## junction between In0.9375Al0.0625As0.875Sb0.125 and InAlAs (In content 81.25%) on a (001) GaSb substrate
ML-HSE06+SOC results
remark: this method failed a lab check
band offset VBM(first layer) − VBM(second layer): 0.14 eV

## Sr3AlO3P (P63mc, #186), potassium incorporated on the strontium sublattice
ML-DD-RSH-CAM results
remark: further charges may be stable
(0/-) level relative to the valence band maximum: 0.72 eV